Estimates, from a fitted model

For each compound: ML-estimated T_m [K]; ML-estimated bulk modulus [GPa]
LiRb2Sb | 902 15
NiCo2 | 1656 190
Li9BiTe6 | 1033 26
CrS3 (chromium trisulfide) | 1117 49
Ca3Ce3GaAs6 | 1736 63
Al2Ge2PbO8 | 1549 73
NbCr5B2 | 2105 250
CaTeMoO6 (P-421m) | 1175 59